formula  functional  unrelaxed work of separation [J/m²]
Tl(0001) contact to ML phosphorene  ML-r2SCAN+rVV10  0.54
Cu(111) contact to ML PdS2  ML-r2SCAN+rVV10  1.29
monolayer ZrSe3 on RhTe2  ML-r2SCAN+rVV10  0.34
In(101) contact to ML SnS  ML-r2SCAN+rVV10  0.50